Values estimated by a neural network for real and hypothetical materials (not calculations)

CuHgO2 [Cmcm, #63], neutral copper monovacancy, Cu-rich regime by ML-DFT (r2SCAN) => formation energy 2.46 eV
Mo7Ti2NiS18 [Cm, #8], neutral sulfur monovacancy, S-rich regime by ML-r2SCAN+D4 => formation energy 2.51 eV
Zr2O9As2 [Cmce, #64], neutral oxygen monovacancy, O-rich regime by ML-r2SCAN0 => formation energy 2.39 eV
AlV3O9 [C2/c], neutral V vacancy, V-rich by ML-DFT (r2SCAN) => formation energy 11.35 eV
Bi12NiV9O44 [I23, #197], neutral oxygen monovacancy, O-rich regime by ML-DFT (r2SCAN) => formation energy 0.12 eV
Sm10Te19 [P42/n, #86], neutral tellurium monovacancy, Te-rich regime by ML-r2SCAN+rVV10 => formation energy 0.76 eV
GaSF [P4/nmm, #129], neutral sulfur monovacancy, S-rich regime by ML-DFT (r2SCAN) => formation energy 2.68 eV
AlCdAgTeSe2 [C2221, #20], neutral selenium monovacancy, Se-rich regime by ML-DFT (r2SCAN) => formation energy 2.63 eV
Cu6Cd3Th2Li8Ge3Se20 [P21, #4], neutral selenium monovacancy, Se-rich regime by ML-DFT (r2SCAN) => formation energy 1.96 eV
AlNiO4 [Cmmm, #65], neutral oxygen monovacancy, O-rich regime by ML-DFT (r2SCAN) => formation energy 0.97 eV
RuP4 [C2/c, #15], neutral ruthenium monovacancy, Ru-rich regime by ML-DFT (r2SCAN) => formation energy 4.01 eV
Cd2Li3SbO6 [C2/m, #12], neutral lithium monovacancy, Li-rich regime by ML-DFT (r2SCAN) => formation energy 4.47 eV
Ba3H24C18I6O26 [P1], neutral O vacancy, O-rich by ML-DFT (r2SCAN) => formation energy 2.60 eV
InAuTiZr [P4mm, #99], neutral titanium monovacancy, Ti-rich regime by ML-DFT (r2SCAN) => formation energy 1.84 eV
SnTi3N [Cmcm, #63], neutral nitrogen monovacancy, N-rich regime by ML-DFT (r2SCAN) => formation energy 4.58 eV
RhPb2F8 [P-1, #2], neutral rhodium monovacancy, Rh-rich regime by ML-DFT (r2SCAN) => formation energy 6.65 eV
CaSr4Te5 [I4/m, #87], neutral calcium monovacancy, Ca-rich regime by ML-DFT (r2SCAN) => formation energy 6.14 eV
Zn2Co2Te5Au2Se5 [Imma, #74], neutral gold monovacancy, Au-rich regime by ML-DFT (r2SCAN) => formation energy 0.69 eV
Be7MgSe8 [F-43m, #216], neutral magnesium monovacancy, Mg-rich regime by ML-DFT (r2SCAN) => formation energy 4.60 eV
Nb2Ca8Si3O13 [I4/mmm, #139], neutral oxygen monovacancy, O-rich regime by ML-DFT (r2SCAN) => formation energy 6.02 eV
RuNb5Se8 [Pm], neutral Nb vacancy, Nb-rich by ML-r2SCAN+rVV10 => formation energy 2.13 eV
CmHf6N9 [R-3, #148], neutral nitrogen monovacancy, N-rich regime by ML-DFT (r2SCAN) => formation energy 4.37 eV
Zn2MnAs2 [Cmmm], neutral As vacancy, As-rich by ML-DFT (r2SCAN) => formation energy 1.79 eV
Sc3Hf2Ir [P4/mmm], neutral Ir vacancy, Ir-rich by ML-DFT (r2SCAN) => formation energy 2.67 eV
HfNa2S3 [C2/m, #12], neutral sulfur monovacancy, S-rich regime by ML-r2SCAN+rVV10 => formation energy 4.82 eV
Zn2Sb2O7 [Fd-3m, #227], neutral oxygen monovacancy, O-rich regime by ML-DFT (r2SCAN) => formation energy 3.12 eV
Ni3P2 [I4/mmm, #139], neutral phosphorus monovacancy, P-rich regime by ML-DFT (r2SCAN) => formation energy 1.22 eV
Sn2Y [Cmcm, #63], neutral tin monovacancy, Sn-rich regime by ML-DFT (r2SCAN) => formation energy 1.29 eV
Sb [Pm-3m], neutral Sb vacancy, Sb-rich by ML-r2SCAN+rVV10 => formation energy 0.50 eV
KLa2TiIr2F15 [P-1], neutral F vacancy, F-rich by ML-DFT (r2SCAN) => formation energy 4.56 eV
ZrHfRbN3 [Cmcm, #63], neutral nitrogen monovacancy, N-rich regime by ML-DFT (r2SCAN) => formation energy 3.77 eV
In2LaSr3 [Pmc21, #26], neutral strontium monovacancy, Sr-rich regime by ML-DFT (r2SCAN) => formation energy 1.55 eV